Estimates, from a fitted model

Columns: ML-estimated band gap [eV]; ML-estimated low-frequency dielectric constant; ML-estimated thermal conductivity [W/mK]
Ba0.3Sr0.7YSi4N7 4.70, 13.7, 4.79
PrMg3P3 1.11, 19.3, 3.23
Cs2NaSbBr6 2.49, 10.6, 0.315
BaHgTe2 1.08, 18.4, 0.486
RbGePSe4 2.06, 10.5, 0.80
Cu2Sn0.15Si0.85S3 2.04, 10.1, 1.47
Ba0.04Pb0.36Ca0.3Sr0.3MoO4 3.53, 13.6, 1.86
In0.1Ga0.9As0.2P0.8 2.13, 11.7, 11.5
Al0.94Ga0.06CuO2 3.43, 8.9, 6.8
La20W12Cl4O63 3.65, 20.9, 1.89
Sn0.04Ge0.96Se 1.12, 25.0, 1.31
Cs2Hg3Se3.9S0.1 2.09, 13.6, 0.292
LiNb2.9Ir0.1Bi4O12 2.89, 71, 1.17
V0.92P0.08O2 0.98, 18.2, 2.72
Zn0.3Mn2.7O4 2.26, 12.8, 4.22
In3CrO6 2.49, 13.3, 5.8
Sr3MgZn3Si3Se13 3.09, 10.4, 0.82
Ba2InSbS5 2.46, 21.6, 0.82
K0.54Na0.46AsSe2 1.88, 13.0, 0.88
HgNdAgO3 2.45, 11.5, 2.01
EuAl0.2Ga1.8Te4 1.20, 12.8, 0.98
La0.16Nd1.84O3 4.93, 22.1, 2.18
Cd3EuP3 1.20, 20.4, 2.45
Li2SrGeSe4 2.54, 11.2, 1.54